A fitted model's guesses for possibly hypothetical materials (not first-principles results).

Compound  Space group  Case  Theory  Remark  Result
P63/m Ba4Ta2O9(0001) on P63mc BeO(0001)A  -  -  ML-r²SCAN+rVV10 with HSE06 band edges  -  VBO (Ba₄Ta₂O₉ − BeO) 1.11 eV
Cs3LaBi2  P21/c  -  ML-r²SCAN+rVV10  -  average lattice thermal conductivity κ_L at 300 K without isotope scattering (Boltzmann transport equation, r2SCAN) 0.303 W/(m·K)
Th9ScMn3Si13  P-3m1  neutral Si vacancy, Si-rich  ML-DFT (r2SCAN)  -  defect formation energy 1.53 eV
Ge₂IrO₆  Cmmm  (0 1 0) surface plane  ML-RPBE  -  RPBE ΔE_ads(*O) 3.69 eV
AlCu₄La₃Sr₃Ti  P6/mmm  -  ML-DFT (r2SCAN)  -  estimated energy gap 0.00 eV
MgNi₄O₆Zn  P1  (0 1 0) surface plane  ML-DFT (r2SCAN)  -  γ_surf 1.14 J m⁻²
YIn–AlGaAs₂ (110) interface  -  -  ML-DFT (r2SCAN)  -  γ_int -0.75 J m⁻²
LaS (100) with a ZnSe (110) overlayer  -  -  ML-r²SCAN+rVV10  this method failed a lab check  work of separation per unit area 0.95 J m⁻²
R-3m As(0001) on Pnma Tl2ZnF4(001)  -  -  ML-r²SCAN+rVV10 with HSE06 band edges  this method failed a lab check  Schottky barrier Φ_n 1.99 eV
Ac4Ta2SiBi2O3  Pm  (112) surface  ML-r²SCAN+rVV10  -  γ_surf 1.02 J m⁻²
melt-quenched amorphous GeO₂-B₂O₃-Al₂O₃ (24.1 mol% B₂O₃ and 21.9 mol% Al₂O₃, balance GeO₂)  -  -  ML-r²SCAN with HSE06's shift  a learned potential made the glass; this method failed a lab check  estimated Tauc gap energy E_T 5.14 eV
NiTe₂/BiOBr monolayer  -  -  ML-r²SCAN+rVV10  -  work of separation without relaxation 0.24 J m⁻²
IrRh₄Ta  F4̄3m  -  ML-hybrid DFT (HSE06)  -  estimated energy gap 0.00 eV
PbHfO3/BaHf0.75Ti0.25O3 on BaSnO3(001)  -  -  an ML model of a dielectric-dependent hybrid with spin–orbit coupling  this method failed a lab check  VBO (PbHfO₃ − BaHf₀.₇₅Ti₀.₂₅O₃) 0.91 eV
Pd (111) bonded to Ta₃N₅ (110)  -  -  ML-r²SCAN+rVV10 with HSE06 band edges  -  Schottky barrier Φ_n 0.81 eV
zinc gallium selenide  I4̄  temperature: 300  ML-r²SCAN+rVV10  -  average lattice thermal conductivity κ_L at 300 K without isotope scattering (Boltzmann transport equation, r2SCAN) 9.2 W/(m·K)
amorphous Hf42Y40Ca18 oxide  -  -  ML-r²SCAN+rVV10  a learned potential made the glass  formation energy per atom (E_form) -3.71 eV per atom
HgAs2O6  P-31m  -  ML-r²SCAN+rVV10  -  bulk modulus K 152 GPa
Hf4GaC3  P63/mmc  (10-12) surface  ML-DFT-PBEsol  -  work function Φ 3.55 eV
Cu2CdHfS4  I-4  Hf migration by the interstitial mechanism, charge: 2, path: the easiest  ML-HSE06 on a learned potential's paths  -  activation energy for migration 1.34 eV
Y4Al2Mo3P3N6  I4/mcm  -  ML-DFT (r2SCAN)  -  rigidity modulus 105 GPa
InₓGa₁₋ₓAs (x = 0.6875)–In₀.₈₁₂₅Ga₀.₁₈₇₅As₀.₃₇₅P₀.₆₂₅ heterointerface, coherently strained to (001)-oriented InP  -  -  ML-HSE06 with spin–orbit coupling  this method failed a lab check  CBO (In₀.₈₁₂₅Ga₀.₁₈₇₅As₀.₃₇₅P₀.₆₂₅ − In₀.₆₈₇₅Ga₀.₃₁₂₅As) 0.27 eV
β-Al₁.₂₅In₀.₅Ga₀.₂₅O₃–β-AlInₓGa₁₋ₓO₃ (x = 0.5) heterointerface, coherently strained to (010)-oriented β-Ga₂O₃  -  -  an ML model of a dielectric-dependent hybrid with spin–orbit coupling  this method failed a lab check  VBO (β-Al₁.₂₅In₀.₅Ga₀.₂₅O₃ − β-AlIn₀.₅Ga₀.₅O₃) -0.09 eV
AuMg₂Y₈  C2/m  -  ML-DFT (r2SCAN)  -  estimated energy gap 0.00 eV
CaAg on GaN(0001)  -  -  ML-r²SCAN with HSE06 band edges  this method failed a lab check  Schottky barrier Φ_n 0.97 eV
Cs₃Rh₅S₁₀Tl₂  P3̄m1  -  ML-DFT (r2SCAN)  -  rigidity modulus 23.6 GPa
LiMgRhSn  F4̄3m  -  ML-r²SCAN+rVV10  -  rigidity modulus 46.5 GPa
La (001) bonded to NbB (111)  -  -  ML-r²SCAN+rVV10  this method failed a lab check  interface separation energy 2.81 J m⁻²
HRbSe  I4/m  (2 1 1) surface plane, from the bulk band edges  ML-hybrid DFT (HSE06)  -  E_vac − E_VBM 5.03 eV
BiMn₂O₆Sr  Cm  -  ML-r²SCAN+U  without LO-TO splitting  maximum zone-center phonon frequency (no LO-TO splitting) 604 1/cm
CuFSeSr  P4/nmm  sulfur substitutional on fluorine (S_F)  ML-r²SCAN with HSE06 band edges  further charges may be stable  (−1/0) acceptor level above the valence band 0.08 eV
Al₁₀Cs₂Ge₉HfNa₈O₄₀  P4̄  -  ML-hybrid DFT (HSE06)  -  static dielectric constant 6.7